Estimated by a model fitted to DFT

orthorhombic PtGe (001) covered by orthorhombic NiGe (101) / ML-estimated r2SCAN+rVV10 / W$_{sep}$ 2.3 J/m²
P21/m Ir4Si5(001) on P21/m MoTe2(001) / ML-estimated r2SCAN+rVV10 / W$_{sep}$ 1.3 J/m²
413 MAX phase AlTi$_{4}$N$_{3}$ (0001) covered by hexagonal Cr$_{2}$AlC (0001) / ML-estimated r2SCAN+rVV10 / W$_{sep}$ 5.6 J/m²
face-centered cubic Al (110) covered by face-centered cubic Pd (110) / ML-estimated r2SCAN+rVV10 / W$_{sep}$ 5.8 J/m²
rhombohedral CaCN$_{2}$ (01$\bar{1}$2) covered by tetragonal FePt (001) / ML-estimated r2SCAN+rVV10 (remark: this method failed a lab check: work of separation) / W$_{sep}$ 1.2 J/m²
Pnma MoGe2(001) on Imma BaAg2(011) / ML-estimated r2SCAN+rVV10 / W$_{sep}$ 1.7 J/m²
pyrochlore Bi$_{2}$Ru$_{2}$O$_{7}$ (111) covered by monoclinic Ir$_{4}$Si$_{5}$ (10$\bar{1}$) / ML-estimated r2SCAN+rVV10 / W$_{sep}$ 2.6 J/m²
tetragonal Ga$_{2}$AsP (100) [zincblende (110)] covered by hexagonal YB$_{2}$ (10$\bar{1}$1) / ML-estimated r2SCAN+rVV10 (remark: this method failed a lab check: work of separation) / W$_{sep}$ 2 J/m²
P3121 GeO2(10-10) on Fd-3m ZnAl2O4(111) / ML-estimated r2SCAN+rVV10 / W$_{sep}$ 2.7 J/m²
orthorhombic AlGaN$_{2}$ (100) [wurtzite (11-20)] covered by orthorhombic Rh$_{2}$O$_{3}$ (100) / ML-estimated r2SCAN+rVV10 / W$_{sep}$ 3.8 J/m²
rhombohedral Al$_{4}$C$_{3}$ (0001) covered by tetragonal LuPO$_{4}$ (100) / ML-estimated r2SCAN+rVV10 / W$_{sep}$ 0.9 J/m²
rhombohedral NaErS$_{2}$ (0001) covered by hexagonal Ru (0001) / ML-estimated r2SCAN+rVV10 (remark: this method failed a lab check: work of separation) / W$_{sep}$ 0.5 J/m²